At the ML-r²SCAN+U shifted to the HSE06 gap level, monoclinic ordered MgW0.5Mo0.5O3 (space group P2_1/c) shows a direct absorption at 589 nm of 4.5 per μm.
According to ML-r²SCAN+rVV10 shifted to the HSE06 gap, rhombohedral actinium oxide iodide (space group R-3m) has a direct absorption at 589 nm of 0.0 per μm.
At the ML-r²SCAN+U shifted to the HSE06 gap level, hexagonal Ca5V3O12Br (space group P6_3) shows a direct absorption at 589 nm of 0.0 per μm.
At the ML-r²SCAN shifted to the HSE06 gap+SOC level, rhombohedral RbAg2LaCl6 (space group R3) shows a direct absorption at 589 nm of 0.0 per μm.